{"formula": "monolayer ZrNCl on NbS2", "xc": "ML-r2SCAN+rVV10", "work of adhesion W_adh for rigid separation [J/m2]": 0.2}
{"formula": "Zr3Co3Zn", "sg": "No. 63", "xc": "ML-DFT (PBEsol)", "electrical resistivity at 300 K [micro-ohm cm]": 72}
{"formula": "Li2CrF8", "sg": "No. 186", "xc": "ML-hybrid DFT (HSE06)", "predicted band gap E_g [eV]": 2.4}
{"formula": "melt-quenched amorphous Te42As31Hf27", "xc": "ML-r2SCAN+rVV10", "remark": "a learned potential made the glass", "energy of formation ΔE_f [eV/atom]": -0.5}
{"formula": "Ba3Mg15Be2Pd", "sg": "P4/mmm", "xc": "ML-DFT (r2SCAN)", "bare plasma frequency ω_pl [eV]": 3.5}
{"formula": "K3Sr2BiO6", "sg": "No. 12", "case": "(100) facet", "xc": "ML-DFT (r2SCAN)", "VBM depth below vacuum [eV]": 3.6}
{"formula": "ScRu on top of β-Ga2O3(100)", "xc": "ML-r2SCAN with HSE06 band edges", "remark": "this method failed a lab check", "electron Schottky barrier [eV]": 0.0}
{"formula": "CuOCN", "sg": "No. 160", "case": "neutral missing C atom (v_C), in the carbon-rich limit", "xc": "ML-DFT (r2SCAN)", "E_form [eV]": 1.8}